Machine-learning estimates:

formula	symmetry	functional	formation enthalpy [eV/atom]
monoclinic Al8Ti8V5Nb3O48	Cm	ML-r2SCAN meta-GGA	-3.04
tetragonal Rh5As2	P4/nmm	ML-r2SCAN meta-GGA	-0.35